Predictions of a model fitted to DFT for materials that may not exist:

When Ba₂AgO₂Br in R-3m, #166 is calculated with ML-r²SCAN+rVV10, the valence-band hole effective mass is 9 m_e. When a-Si₀.₄₅Mg₀.₃₅Sr₀.₂O₁.₄₅ is calculated with ML-r2SCAN (remark: a learned potential made the glass), the predicted band gap (tail states included) is 4.3 eV. When the In₀.₉₃₇₅Al₀.₀₆₂₅As₀.₇₅Sb₀.₂₅/In₀.₃₇₅Al₀.₆₂₅As heterojunction, coherently strained to (001)-oriented AlP₀.₃₁₂₅Sb₀.₆₈₇₅ is calculated with ML-HSE06+SOC (remark: this method failed a lab check), the ΔEc (In₀.₃₇₅Al₀.₆₂₅As relative to In₀.₉₃₇₅Al₀.₀₆₂₅As₀.₇₅Sb₀.₂₅) is 0.7 eV. When the (1 0 0) face of MoIr₃ intermetallic in Pm-3m, #221 is calculated with ML-r2SCAN, the surface energy per unit area is 3.1 J/m². When a Bi substitutional on Te (Bi_Te) in magnesium zinc beryllium telluride (MgZnBe₂Te₄) in I-4, #82 is calculated with an ML model of the study of a defect (r²SCAN, against HSE06's band edges, with one trapped carrier's self-interaction removed) (remark: further charges may be stable), the defect formation energy E_f (EF at midgap, most favorable chemical potentials) is 1.2 eV. We ran ML-r2SCAN on the (100) surface of Cu3Te4 in C2/m and found that its E_vac − EF is 4.9 eV. When Y₃CuGeS₇ in P6₃, #173 (temperature: 300) is calculated with ML-r²SCAN+D4, the average lattice thermal conductivity κL at room temperature without isotope scattering (Boltzmann transport equation, r2SCAN) is 2.1 W m⁻¹ K⁻¹. When amorphous B67Si26Ti7 oxide is calculated with ML-r2SCAN (remark: a learned potential made the glass), the zero-frequency dielectric constant is 4.0.